At the ML-r2SCAN with HSE06 band edges level, Nb3Ge on Ge(001) (remark: this method failed a lab check) shows an electron barrier height of 0.53 eV.

According to ML-DFT-HSE06, an As dopant on a Te site in BiBa$_{2}$NaTe (P4/nmm) (remark: further charges may be stable) has a transition level ε(0/-) measured from the VBM of 0.24 eV.

At the ML-r2SCAN+rVV10 with HSE06 band edges level, the Sr$_{2}$TiO$_{4}$(001)–Au(111) interface shows an electron barrier height of 2.09 eV.

At the ML-r2SCAN+U and HSE06 level, MoMn$_{16}$Si$_{15}$O$_{48}$ (P1) shows an ε(0) of 9.6.

At the ML-DFT-r2SCAN level, Ga$_{5}$Au$_{2}$Ca (C2/m) (remark: without LO-TO splitting) shows a highest optical phonon frequency at Γ of 220 1/cm.

At the ML-r2SCAN0 level, NiFeTl$_{2}$O$_{7}$ (I4mm) (remark: without LO-TO splitting) shows a highest optical phonon frequency at Γ of 746 1/cm.

At the ML-r2SCAN+rVV10 level, a body-centered tetragonal In(101)/cubic FeRh(100) junction, fit 3 (remark: this method failed a lab check) shows a work of separation W$_{sep}$ of 3.15 J/m^2.

At the ML-r2SCAN+rVV10 level, the BaO-terminated BaZrO$_{3}$(001)–Os(0001) interface (remark: this method failed a lab check) shows a work of separation W$_{sep}$ of 0.77 J/m^2.

At the ML-DFT-r2SCAN level, CoBa (Imma) shows a plasma frequency ω$_{p}$ of 1.95 eV.

At the ML-DFT-HSE06 level, C$_{18}$H$_{34}$TiBr$_{4}$O$_{14}$ (P$\bar{1}$) shows a predicted E$_{g}$ of 3.19 eV.

At the ML-DFT (LDA) level, InCo$_{3}$ (P6$_{3}$/mmc) shows an enthalpy of formation of 0.11 eV/atom.

According to ML-DFT-r2SCAN, a neutral Hf vacancy in LaHfGe (P4/nmm) (Hf-rich) has a defect formation energy of 2.18 eV.

According to ML-DFT-r2SCAN, gallium in aluminum at 500 K has a free energy of grain boundary segregation of -0.24 eV.

According to ML-r2SCAN on a learned potential's paths, Al vacancy (V$_\text{Al}$) diffusion in AlHf (Cmcm) (path: the easiest) has a migration energy of 0.64 eV.

According to ML-r2SCAN+rVV10 with HSE06 band edges, the BaWO$_{4}$(001)–Sn(100) interface has an electron barrier height of 2.15 eV.

At the ML-DFT-r2SCAN level, a (112) slab of NbPr$_{2}$NaO$_{6}$ (P2$_{1}$/c) (remark: 4f levels left out) shows an ionization energy of 5.93 eV.

At the ML model of a learned potential level, amorphous SiSeS (atomic ratio Si:Se:S = 24:35:41) shows a volumetric mass density of 2.43 g/cm3.

According to ML-r2SCAN+rVV10, In(001)/monolayer SnS has an ideal work of separation (unrelaxed) of 0.47 J/m^2.

According to ML-r2SCAN with HSE06 band edges, Ca$_{3}$Au in contact with AlN(000$\bar{1}$) (remark: this method failed a lab check) has an electron barrier height of 2.44 eV.

According to ML-DFT-HSE06, SnAg$_{3}$Te$_{4}$ (P$\bar{3}$m1) has a predicted E$_{g}$ of 0.00 eV.

At the ML-r2SCAN+rVV10 with HSE06 band edges level, body-centered tetragonal In(110) deposited on rhombohedral ZrCl$_{2}$(0001) (remark: this method failed a lab check) shows an electron barrier height of 0.82 eV.

According to ML-r2SCAN+rVV10, a dilute Cr solute in Sb (R-3m) has a solution energy relative to the elemental solute of 1.01 eV.

At the ML-DFT-r2SCAN level, the neutral Pd vacancy in HfPd$_{3}$Sr$_{2}$ (R$\bar{3}$m) (Pd-rich conditions) shows a defect formation energy of 2.23 eV.

According to ML-r2SCAN+rVV10, B8SbAs7 (F-43m) has a G of 128 GPa.